Q: What does ML-r2SCAN with HSE06 band edges give for V_Os in LaOsO4 [#14] (remark: further charges may be stable)?
A: The charge-state transition level (0/-1) referenced to the VBM is 0.9 eV.

Task: estimate the ML-r2SCAN with HSE06 band edges result for F_i in SrTiF6 [#166] (remark: further charges may be stable).
Answer: charge-state transition level (0/-1) referenced to the VBM 2.5 eV

Task: estimate the ML-HSE06 result for Se_O in Li2GeO3 [#36] (remark: further charges may be stable).
Answer: charge-state transition level (0/-1) referenced to the VBM 5.4 eV

Q: What does ML-HSE06 give for V_O in Ga2Sc2As2O9 [#55] (remark: further charges may be stable)?
A: The charge-state transition level (0/-1) referenced to the VBM is 4.1 eV.

Task: estimate the ML-r2SCAN+rVV10 with HSE06 band edges result for As_S in Zn2P2S6 [#12] (remark: further charges may be stable).
Answer: charge-state transition level (0/-1) referenced to the VBM 1.3 eV

Task: estimate the ML-r2SCAN with HSE06 band edges result for V_Ag in CaAgYS3 [#11] (remark: further charges may be stable).
Answer: charge-state transition level (0/-1) referenced to the VBM 0.1 eV

Task: estimate the ML-r2SCAN with HSE06 band edges result for Ti_Sc in ScF3 [#221] (remark: further charges may be stable).
Answer: charge-state transition level (0/-1) referenced to the VBM 8.0 eV

Task: estimate the ML-r2SCAN with HSE06 band edges result for Dy_Ba in NZP-type BaZr4(PO4)6 (remark: further charges may be stable; 4f levels left out).
Answer: charge-state transition level (0/-1) referenced to the VBM 6.0 eV

Q: What does ML-r2SCAN+rVV10 with HSE06 band edges give for C_P in zinc-blende ScP (remark: further charges may be stable)?
A: The charge-state transition level (0/-1) referenced to the VBM is 0.5 eV.

Task: estimate the ML-r2SCAN with HSE06 band edges result for interstitial N in Li8N2Se [I41md] (remark: further charges may be stable).
Answer: charge-state transition level (0/-1) referenced to the VBM 2.2 eV

Task: estimate the ML-r2SCAN with HSE06 band edges result for O_F in BaCuSeF [#129] (remark: further charges may be stable).
Answer: charge-state transition level (0/-1) referenced to the VBM 0.1 eV

Q: What does ML-PBE0 give for Ti_Hf in ferroelectric orthorhombic HfO2 (remark: further charges may be stable)?
A: The charge-state transition level (0/-1) referenced to the VBM is 4.0 eV.

Q: What does ML-HSE06 give for Mg on Pr's site in Pr2(HPO3)3·H2O [P21/c] (remark: further charges may be stable; 4f levels left out)?
A: The charge-state transition level (0/-1) referenced to the VBM is 0.9 eV.

Task: estimate the ML-r2SCAN+rVV10 with HSE06 band edges result for W_Ta in Cu3TaTe4 [#215] (remark: further charges may be stable).
Answer: charge-state transition level (0/-1) referenced to the VBM 1.6 eV

Q: What does ML-r2SCAN+rVV10 with HSE06 band edges give for Li_Cd in Cd2SeS [#33] (remark: further charges may be stable)?
A: The charge-state transition level (0/-1) referenced to the VBM is 0.2 eV.

Task: estimate the ML-r2SCAN+rVV10 with HSE06 band edges result for Pb_Bi in BiPS4 [#73] (remark: further charges may be stable).
Answer: charge-state transition level (0/-1) referenced to the VBM 0.6 eV